the CuAu(101)/NaF(110) interface was studied in ML-r2SCAN+rVV10 with HSE06 band edges, where its Ec − EF at the interface equals 3.90 eV.

Within ML-r2SCAN+rVV10 with HSE06 band edges, the Rh(111)/Ta2O5(110) interface is found to have an Ec − EF at the interface of 2.14 eV.

Within ML-r2SCAN+rVV10 with HSE06 band edges, the Mg(0001)/AlN(10−10) interface is found to have an Ec − EF at the interface of 2.61 eV.

the Pb(111)/SrO-terminated SrTiO3(001) interface was studied in ML-r2SCAN+rVV10 with HSE06 band edges, where its Ec − EF at the interface equals 1.23 eV.

the Cr(110)/Sr-terminated SrZrO3(010) interface was studied in ML-r2SCAN+rVV10 with HSE06 band edges, where its Ec − EF at the interface equals 1.29 eV.

Within ML-r2SCAN+rVV10 with HSE06 band edges, the Na(110)/Zr-terminated SrZrO3(101) interface is found to have an Ec − EF at the interface of 0.54 eV.

Within ML-r2SCAN+rVV10 with HSE06 band edges, Li(110) on Sc2Si2O7(110) (thortveitite structure) is found to have an Ec − EF at the interface of 0.98 eV.

Within ML-r2SCAN+rVV10 with HSE06 band edges, Zr(0001) on CeO2(111) (fluorite structure) is found to have an Ec − EF at the interface of 0.68 eV.

Within ML-r2SCAN+rVV10 with HSE06 band edges, the Co(0001)/Sr2TiO4(001) interface is found to have an Ec − EF at the interface of 0.50 eV.

Within ML-r2SCAN+rVV10 with HSE06 band edges, the Al(001)/La2SiO5(100) interface is found to have an Ec − EF at the interface of 2.00 eV.

Hf(0001) on LaAlO3(10−14) (rhombohedral perovskite structure) was studied in ML-r2SCAN+rVV10 with HSE06 band edges, where its Ec − EF at the interface equals 0.92 eV.

the La(111)/Li2O(110) interface was studied in ML-r2SCAN+rVV10 with HSE06 band edges, where its Ec − EF at the interface equals 2.37 eV.